{"formula": "Cu2ScAlO4", "sg": "P63/mmc", "case": "(20-21) surface", "xc": "ML-r2SCAN", "surface energy [J/m2]": 1.2}
{"formula": "BaHfN2 (001) on top of MoSe2 (0001)", "xc": "ML-r2SCAN+rVV10 with HSE06 band edges", "valence offset (film less substrate) [eV]": 0.7}
{"formula": "CaCN2 (01-12) on top of Ca3V2O8 (100)", "xc": "ML-r2SCAN+rVV10 with HSE06 band edges", "valence offset (film less substrate) [eV]": 2.0}
{"formula": "TaMg2N3", "sg": "Fddd", "case": "(010) surface", "xc": "ML-r2SCAN", "ionization energy [eV]": 4.5}
{"formula": "Ga6Cu3Y2", "sg": "P-62m", "xc": "ML-r2SCAN", "phonon-limited resistivity at 300 K [μΩ cm]": 30}
{"formula": "amorphous Ag0.04Ge0.03Sb0.2Se0.73", "xc": "ML-r2SCAN", "remark": "a learned potential made the glass", "static dielectric constant": 19}
{"formula": "MgSr2N2", "sg": "Ibam", "case": "(011) surface", "xc": "ML-r2SCAN", "surface energy [J/m2]": 0.9}
{"formula": "Ge/Al0.6875Ga0.3125As on GaAs(001)", "xc": "ML-HSE06 + spin-orbit coupling", "remark": "this method failed a lab check", "electron barrier from the first layer into the second [eV]": 0.2}
{"formula": "AgAlCr4S8", "sg": "I-4m2", "xc": "ML-r2SCAN and PBEsol+U", "static permittivity": 12}
{"formula": "monolayer GeSe on Ir(100)", "xc": "ML-r2SCAN+rVV10 with HSE06 band edges", "remark": "this method failed a lab check", "electron barrier [eV]": 0.7}
{"formula": "β-(Al0.375Ga0.625)2O3–β-(Al0.75Ga0.25)2O3 heterointerface grown on β-Al0.25Ga1.75O3(−201)", "xc": "an ML model of a dielectric-dependent hybrid + spin-orbit coupling", "remark": "this method failed a lab check", "electron barrier from the first layer into the second [eV]": 0.6}
{"formula": "YAg2F5", "sg": "Cmcm", "case": "(100) surface, from the bulk band edges", "xc": "ML-r2SCAN", "ionization energy [eV]": 6.1}
{"formula": "amorphous Te71Fe17Al12 oxide", "xc": "ML-r2SCAN", "remark": "a learned potential made the glass", "static dielectric constant": 18}
{"formula": "SiC", "sg": "P63mc", "case": "B on Si's site", "xc": "an ML model of the study of a defect (r2SCAN, against HSE06's band edges)", "remark": "further charges may be stable", "defect's formation energy in mid-gap, under the growth that favours it [eV]": 1.5}
{"formula": "GaTe monolayer/Ru (10-11)", "xc": "ML-r2SCAN+rVV10", "unrelaxed work of separation [J/m²]": 1.5}
{"formula": "P2O5 (100) on top of CuGaS2 (101)", "xc": "ML-r2SCAN+rVV10", "remark": "this method failed a lab check", "work of separation [J/m²]": 0.2}
{"formula": "PtKRbS2", "sg": "Imm2", "xc": "ML-r2SCAN", "shear modulus [GPa]": 18}
{"formula": "PrC6N9", "sg": "Cmcm", "case": "Al_{C} defect", "xc": "ML-HSE06", "remark": "further charges may be stable; 4f levels left out", "transition level above valence band (+1/0) [eV]": 1.8}
{"formula": "In8Al3Sc6Y2Na", "sg": "Cm", "case": "(10-1) surface", "xc": "ML-RPBE", "adsorption energy of CO by RPBE [eV]": -1.6}
{"formula": "TlErS2 (0001) on top of SnO2 (101)", "xc": "ML-r2SCAN+rVV10 with HSE06 band edges", "remark": "4f levels left out", "valence offset (film less substrate) [eV]": 3.3}
{"formula": "InLa3Te6", "sg": "Pnnm", "xc": "ML-HSE06", "estimated band gap [eV]": 0.7}
{"formula": "ScTa/a-ZrO2 interface, interfacial oxygen 4.5 nm⁻²", "xc": "ML-r2SCAN", "remark": "a learned potential made the glass; this method failed a lab check", "effective work function [eV]": 3.5}
{"formula": "FeLi6As2", "sg": "P-62m", "xc": "ML-r2SCAN", "estimated band gap [eV]": 0.0}
{"formula": "crystalline HfN/a-ZrO2 interface, interfacial oxygen 4.5 nm⁻²", "xc": "ML-r2SCAN", "remark": "a learned potential made the glass", "unrelaxed work of separation [J/m²]": 5.5}